Approximate values from a learned model for real and hypothetical materials (not calculations).

ZrF2 in R3m, #160 by ML-r2SCAN+rVV10 => mean lattice thermal conductivity with one isotope of each element at 300 K by the Boltzmann equation in r2SCAN 29.5 W/(m K)
Sc2Fe2Si2Se9 in Fmm2, #42, evaluated at temperature T = 300 K by ML-r²SCAN => isotopically pure lattice thermal conductivity 1.62 W/(m K)
NaLi3Pu2O8 in P3m1, at 300 K by ML-r2SCAN+U => isotopically pure lattice thermal conductivity 3.4 W/(m K)
ordered Hg0.25Zn0.75Te in Pmn21, #31, evaluated at temperature T = 300 K by ML-r²SCAN => isotopically pure lattice thermal conductivity 2.73 W/(m K)
Sr2TmNbO6 in P21/c by ML-r²SCAN => mean lattice thermal conductivity with one isotope of each element at 300 K by the Boltzmann equation in r2SCAN 3.02 W/(m K)
InGeTe3 in Cc, #9 by ML-r2SCAN+rVV10 => mean lattice thermal conductivity with one isotope of each element at 300 K by the Boltzmann equation in r2SCAN 0.94 W/(m K)
Cs3In2Hg10O10 in P-1, #2, evaluated at temperature T = 300 K by ML-r²SCAN => isotopically pure lattice thermal conductivity 0.73 W/(m K)
CsK2Ho(PO4)2 in C2, #5, evaluated at temperature T = 300 K by ML-r²SCAN => isotopically pure lattice thermal conductivity 1.08 W/(m K)